crystal	method	remark	result
In<sub>0.6875</sub>Ga<sub>0.3125</sub>As<sub>0.4375</sub>P<sub>0.5625</sub>/aluminum arsenide heterostructure, pseudomorphic on GaAs(001)	ML-HSE06+SOC	this method failed a lab check	valence band offset (In<sub>0.6875</sub>Ga<sub>0.3125</sub>As<sub>0.4375</sub>P<sub>0.5625</sub> relative to AlAs) 0.47 eV
In<sub>0.1875</sub>Ga<sub>0.8125</sub>As<sub>0.0625</sub>Sb<sub>0.9375</sub>/In<sub>0.25</sub>Ga<sub>0.75</sub>As<sub>0.0625</sub>Sb<sub>0.9375</sub> heterostructure, pseudomorphic on InAs(001)	ML-HSE06+SOC	this method failed a lab check	valence band offset (In<sub>0.1875</sub>Ga<sub>0.8125</sub>As<sub>0.0625</sub>Sb<sub>0.9375</sub> relative to In<sub>0.25</sub>Ga<sub>0.75</sub>As<sub>0.0625</sub>Sb<sub>0.9375</sub>) -0.02 eV
Ga<sub>0.5</sub>In<sub>0.5</sub>P/AlSb<sub>0.25</sub>P<sub>0.75</sub> heterostructure, pseudomorphic on GaAs(001)	ML-HSE06+SOC	this method failed a lab check	valence band offset (In<sub>0.5</sub>Ga<sub>0.5</sub>P relative to AlP<sub>0.75</sub>Sb<sub>0.25</sub>) -0.16 eV
Al<sub>0.75</sub>Ga<sub>0.25</sub>As<sub>0.5625</sub>Sb<sub>0.4375</sub>/In<sub>0.5625</sub>Ga<sub>0.4375</sub>As<sub>0.875</sub>P<sub>0.125</sub> heterostructure, pseudomorphic on InP(001)	ML-HSE06+SOC	this method failed a lab check	valence band offset (Al<sub>0.75</sub>Ga<sub>0.25</sub>As<sub>0.5625</sub>Sb<sub>0.4375</sub> relative to In<sub>0.5625</sub>Ga<sub>0.4375</sub>As<sub>0.875</sub>P<sub>0.125</sub>) 0.07 eV
Al<sub>0.3125</sub>In<sub>0.6875</sub>As/In<sub>0.1875</sub>Ga<sub>0.8125</sub>As<sub>0.4375</sub>Sb<sub>0.5625</sub> heterostructure, pseudomorphic on GaAs<sub>0.75</sub>Sb<sub>0.25</sub>(001)	ML-HSE06+SOC	this method failed a lab check	valence band offset (In<sub>0.6875</sub>Al<sub>0.3125</sub>As relative to In<sub>0.1875</sub>Ga<sub>0.8125</sub>As<sub>0.4375</sub>Sb<sub>0.5625</sub>) -0.68 eV
AlP/InSb on GaAs(001)	ML-HSE06+SOC	this method failed a lab check	valence band offset (AlP relative to InSb) -2.19 eV
In0.1875Al0.0625Ga0.75As/In0.25Ga0.75Sb on GaAs(001)	ML-HSE06+SOC	this method failed a lab check	valence band offset (In<sub>0.1875</sub>Al<sub>0.0625</sub>Ga<sub>0.75</sub>As relative to In<sub>0.25</sub>Ga<sub>0.75</sub>Sb) -1.19 eV
GaSb<sub>0.3125</sub>As<sub>0.6875</sub>/In<sub>0.9375</sub>Ga<sub>0.0625</sub>As<sub>0.625</sub>P<sub>0.375</sub> heterostructure, pseudomorphic on GaAs(001)	ML-HSE06+SOC	this method failed a lab check	valence band offset (GaAs<sub>0.6875</sub>Sb<sub>0.3125</sub> relative to In<sub>0.9375</sub>Ga<sub>0.0625</sub>As<sub>0.625</sub>P<sub>0.375</sub>) 0.34 eV
Zn0.1875Cd0.8125Se/Al0.5625Ga0.4375As0.6875Sb0.3125 on InP(001)	ML-HSE06+SOC	this method failed a lab check	valence band offset (Zn<sub>0.1875</sub>Cd<sub>0.8125</sub>Se relative to Al<sub>0.5625</sub>Ga<sub>0.4375</sub>As<sub>0.6875</sub>Sb<sub>0.3125</sub>) -0.92 eV
ZnS<sub>0.3125</sub>Se<sub>0.1875</sub>Te<sub>0.5</sub>/Mg<sub>0.8125</sub>Hg<sub>0.1875</sub>S heterostructure, pseudomorphic on GaAs(001)	ML-HSE06+SOC	this method failed a lab check	valence band offset (ZnS<sub>0.3125</sub>Se<sub>0.1875</sub>Te<sub>0.5</sub> relative to Hg<sub>0.1875</sub>Mg<sub>0.8125</sub>S) 1.67 eV
AlAs0.875P0.125/In0.5Ga0.5As0.625P0.375 on GaAs(001)	ML-HSE06+SOC	this method failed a lab check	valence band offset (AlAs<sub>0.875</sub>P<sub>0.125</sub> relative to In<sub>0.5</sub>Ga<sub>0.5</sub>As<sub>0.625</sub>P<sub>0.375</sub>) -0.58 eV
AlP<sub>0.5</sub>As<sub>0.5</sub>/Al<sub>0.6875</sub>Ga<sub>0.3125</sub>As<sub>0.125</sub>Sb<sub>0.875</sub> heterostructure, pseudomorphic on InAs(001)	ML-HSE06+SOC	this method failed a lab check	valence band offset (AlAs<sub>0.5</sub>P<sub>0.5</sub> relative to Al<sub>0.6875</sub>Ga<sub>0.3125</sub>As<sub>0.125</sub>Sb<sub>0.875</sub>) -0.58 eV
Al<sub>0.1875</sub>In<sub>0.8125</sub>Sb/Mg<sub>0.0625</sub>Cd<sub>0.9375</sub>Te heterostructure, pseudomorphic on GaSb(001)	ML-HSE06+SOC	this method failed a lab check	valence band offset (In<sub>0.8125</sub>Al<sub>0.1875</sub>Sb relative to Cd<sub>0.9375</sub>Mg<sub>0.0625</sub>Te) 0.73 eV
Si0.5Ge0.5/Si0.875Ge0.125 on Si(001)	ML-HSE06+SOC	this method failed a lab check	valence band offset (Si<sub>0.5</sub>Ge<sub>0.5</sub> relative to Si<sub>0.875</sub>Ge<sub>0.125</sub>) 0.39 eV
Zn0.4375Cd0.5625Se/Hg0.5Cd0.5Se on ZnTe(001)	ML-HSE06+SOC	this method failed a lab check	valence band offset (Zn<sub>0.4375</sub>Cd<sub>0.5625</sub>Se relative to Hg<sub>0.5</sub>Cd<sub>0.5</sub>Se) -0.19 eV
In<sub>0.1875</sub>Ga<sub>0.8125</sub>As<sub>0.6875</sub>Sb<sub>0.3125</sub>/aluminum phosphide heterostructure, pseudomorphic on GaP(001)	ML-HSE06+SOC	this method failed a lab check	valence band offset (In<sub>0.1875</sub>Ga<sub>0.8125</sub>As<sub>0.6875</sub>Sb<sub>0.3125</sub> relative to AlP) 1.88 eV
Ga<sub>0.6875</sub>In<sub>0.3125</sub>As/AlP<sub>0.875</sub>As<sub>0.125</sub> heterostructure, pseudomorphic on InP(001)	ML-HSE06+SOC	this method failed a lab check	valence band offset (In<sub>0.3125</sub>Ga<sub>0.6875</sub>As relative to AlAs<sub>0.125</sub>P<sub>0.875</sub>) 0.64 eV
Al0.6875Ga0.3125Sb/Al0.375Ga0.625Sb on InP(110)	ML-HSE06+SOC	this method failed a lab check	valence band offset (Al<sub>0.6875</sub>Ga<sub>0.3125</sub>Sb relative to Al<sub>0.375</sub>Ga<sub>0.625</sub>Sb) -0.12 eV
In<sub>0.6875</sub>Ga<sub>0.3125</sub>As<sub>0.1875</sub>P<sub>0.8125</sub>/In<sub>0.5</sub>Al<sub>0.0625</sub>Ga<sub>0.4375</sub>As heterostructure, pseudomorphic on GaSb(001)	ML-HSE06+SOC	this method failed a lab check	valence band offset (In<sub>0.6875</sub>Ga<sub>0.3125</sub>As<sub>0.1875</sub>P<sub>0.8125</sub> relative to In<sub>0.5</sub>Al<sub>0.0625</sub>Ga<sub>0.4375</sub>As) -0.18 eV
In<sub>0.6875</sub>Ga<sub>0.3125</sub>As<sub>0.875</sub>Sb<sub>0.125</sub>/In<sub>0.3125</sub>Ga<sub>0.6875</sub>As<sub>0.625</sub>Sb<sub>0.375</sub> heterostructure, pseudomorphic on GaSb(001)	ML-HSE06+SOC	this method failed a lab check	valence band offset (In<sub>0.6875</sub>Ga<sub>0.3125</sub>As<sub>0.875</sub>Sb<sub>0.125</sub> relative to In<sub>0.3125</sub>Ga<sub>0.6875</sub>As<sub>0.625</sub>Sb<sub>0.375</sub>) -0.20 eV
Zn<sub>0.4375</sub>Cd<sub>0.125</sub>Mg<sub>0.4375</sub>S<sub>0.125</sub>Se<sub>0.8125</sub>Te<sub>0.0625</sub>/Al<sub>0.1875</sub>In<sub>0.8125</sub>As heterostructure, pseudomorphic on InP(001)	ML-HSE06+SOC	this method failed a lab check	valence band offset (Zn<sub>0.4375</sub>Cd<sub>0.125</sub>Mg<sub>0.4375</sub>S<sub>0.125</sub>Se<sub>0.8125</sub>Te<sub>0.0625</sub> relative to In<sub>0.8125</sub>Al<sub>0.1875</sub>As) -1.08 eV
In<sub>0.3125</sub>Ga<sub>0.6875</sub>As<sub>0.25</sub>Sb<sub>0.75</sub>/Ga<sub>0.1875</sub>In<sub>0.8125</sub>As heterostructure, pseudomorphic on In<sub>0.232</sub>Ga<sub>0.768</sub>As(001)	ML-HSE06+SOC	this method failed a lab check	valence band offset (In<sub>0.3125</sub>Ga<sub>0.6875</sub>As<sub>0.25</sub>Sb<sub>0.75</sub> relative to In<sub>0.8125</sub>Ga<sub>0.1875</sub>As) 0.73 eV
Al<sub>0.6875</sub>Ga<sub>0.3125</sub>As<sub>0.25</sub>P<sub>0.625</sub>Sb<sub>0.125</sub>/Ga<sub>0.875</sub>In<sub>0.125</sub>P heterostructure, pseudomorphic on Al<sub>0.4375</sub>Ga<sub>0.5625</sub>As(001)	ML-HSE06+SOC	this method failed a lab check	valence band offset (Al<sub>0.6875</sub>Ga<sub>0.3125</sub>As<sub>0.25</sub>P<sub>0.625</sub>Sb<sub>0.125</sub> relative to In<sub>0.125</sub>Ga<sub>0.875</sub>P) -0.04 eV
indium arsenide/Al<sub>0.75</sub>In<sub>0.25</sub>Sb heterostructure, pseudomorphic on GaSb(001)	ML-HSE06+SOC	this method failed a lab check	valence band offset (InAs relative to In<sub>0.25</sub>Al<sub>0.75</sub>Sb) -0.39 eV